# Estimates from a network trained on simulations for real and hypothetical materials

[ML-r2SCAN] Li2CaSiS4 in I-42m, no. 121 (remark: without LO-TO splitting): maximum zone-center phonon frequency (no LO-TO splitting) = 515 cm^-1